Estimated by a model fitted to DFT

monoclinic HfO2 (P21/c), vacancy of Hf next to interstitial N by ML-predicted HSE06 hybrid DFT (remark: shallow levels aren't counted) → E_c − ε(3+/+) 4.76 eV
ZrSiO4 (I41/amd), W on Zr's site next to interstitial Fe by surrogate HSE06 hybrid DFT (remark: shallow levels aren't counted) → E_c − ε(3+/2+) 4.17 eV